Compound  Symmetry  Theory  Total solar absorptance of an opaque surface [%]
YRh$_{6}$Si$_{4}$  P$\bar{6}$m2, hexagonal  ML-DFT-r2SCAN  45.5